Output of a DFT surrogate for materials that may not exist (not first-principles results)

ML-DFT-r2SCAN gives the (13-1) surface plane of Ba7Ga32SnO56 [No. 5] (from the bulk band edges) an IP of 5.54 eV.
ML-DFT-r2SCAN gives ZrNi2ZnAl4 [I4/mmm] an ω_p of 4.34 eV.
ML-DFT-r2SCAN gives Ba7PtAg4 [Cm] an ω_p of 1.85 eV.
ML-DFT-r2SCAN gives Ge2HgTcO6 [No. 225] a K_0 of 192 GPa.
an ML model of a dielectric-dependent hybrid + SOC gives the Na0.5Ag0.5TaO3–Sr0.5Pb0.5TiO3 heterointerface, strained to SrTiO3 (001) (remark: this method failed a lab check) a conduction band offset ΔE_c (positive if lower in Na0.5Ag0.5TaO3) of -0.32 eV.
ML-r²SCAN+rVV10 gives an osmium(0001)/zirconium carbide (001) (rock salt structure) stack (remark: this method failed a lab check) a work of separation of 3.41 J/m².
ML-r²SCAN with hybrid band edges predicts that the interface between Y0.7Hf0.3O1.2N0.3 and gallium nitride (remark: a learned potential made the glass; this method failed a lab check) has an electron injection barrier of 1.26 eV.
ML-r²SCAN+rVV10 predicts that the (10-14) surface plane of SrBiAsS [No. 160] has a surface energy of 0.55 J/m².
ML-DFT-r2SCAN predicts that an Os3Y gate on hafnium oxide, interfacial oxygen 7 nm⁻² (remark: a learned potential made the glass; this method failed a lab check) has a WF_eff of 4.03 eV.
ML-DFT-PBEsol predicts that KTlSc4Te8 [No. 12] has a modulus of elasticity in shear of 13.0 GPa.
ML-DFT-r2SCAN predicts that Dy3Al3Cu4Ag8 [No. 156] has an E_f of -0.23 eV atom⁻¹.
ML-r²SCAN+D3 predicts that Se-Ga-S-Ge glass (31 at.% Ga, 11 at.% S and 4 at.% Ge, balance Se) (remark: a learned potential made the glass) has a predicted E_g excluding tail states of 1.81 eV.
ML-r²SCAN+rVV10 gives R-3m NaHF2(11-20) on R-3m SnSb2Te4(0001) (remark: this method failed a lab check) a work of separation of 0.18 J/m².
ML-r²SCAN+rVV10 predicts that monolayer BiOCl on Cu3Au(111) has a work of adhesion W_adh for rigid separation of 0.39 J/m².
ML-DFT-r2SCAN predicts that K2TeO4 [Cmce] has a K_0 of 48.7 GPa.
ML-DFT-r2SCAN gives Ta2Ag3Ir3 [R-3] an ω_p of 3.29 eV.